Approximate values from a learned model for real and hypothetical materials (not calculations)

| formula | symmetry | case | method | phonon frequency at which cumulative κ_lat reaches 90% of the total [cm^-1] |
|---|---|---|---|---|
| Ba3Nb2Se2(PSe4)4 | P-1 | at 300 K | ML-DFT (r2SCAN) | 75 |
| dicalcium germanide (Ca2Ge) | Pnma, orthorhombic | at 300 kelvin | ML-DFT (r2SCAN) | 150 |